Neural-network predictions for materials that may not exist (not simulated directly)

We ran ML-DFT (r2SCAN) on intermetallic Y3ScRh2 (space group Cmmm) and found that its ρλ product along the least favorable axis is 25 ×10⁻¹⁶ Ω m². When the nickel iron sulfide NiFe2S4 (space group Cm) is calculated with ML-DFT (r2SCAN), the ρλ product along the least favorable axis is 126 ×10⁻¹⁶ Ω m². We ran ML-DFT (r2SCAN) on intermetallic YCaLa2Ru (space group P4/mmm) and found that its ρλ product along the least favorable axis is 23 ×10⁻¹⁶ Ω m². When Ca3WN3 (space group Cmcm) is calculated with ML-DFT (r2SCAN), the ρλ product along the least favorable axis is 173 ×10⁻¹⁶ Ω m². When intermetallic ScMn2Dy9 (space group P4/mmm) is calculated with ML-DFT (r2SCAN), the ρλ product along the least favorable axis is 44 ×10⁻¹⁶ Ω m². When ordered La4S2.5Se0.5 (space group I-4) is calculated with ML-r2SCAN+rVV10, the ρλ product along the least favorable axis is 34 ×10⁻¹⁶ Ω m². When Ge12AuPt3 (space group Pmmm) is calculated with ML-DFT (r2SCAN), the ρλ product along the least favorable axis is 32 ×10⁻¹⁶ Ω m². When intermetallic CoPd4Ga2In (space group P4/mmm) is calculated with ML-DFT (r2SCAN), the ρλ product along the least favorable axis is 19 ×10⁻¹⁶ Ω m². When Sr4Pt2Zn (space group R-3m) is calculated with ML-DFT (r2SCAN), the ρλ product along the least favorable axis is 26 ×10⁻¹⁶ Ω m². When BaV3NS4 (space group Iba2) is calculated with ML-DFT (r2SCAN), the ρλ product along the least favorable axis is 324 ×10⁻¹⁶ Ω m². When the barium iron boride BaFeB (space group P4/nmm) is calculated with ML-DFT (r2SCAN), the ρλ product along the least favorable axis is 94 ×10⁻¹⁶ Ω m². We ran ML-DFT (r2SCAN) on Yb4AuBi2 (space group C2/m) and found that its ρλ product along the least favorable axis is 102 ×10⁻¹⁶ Ω m².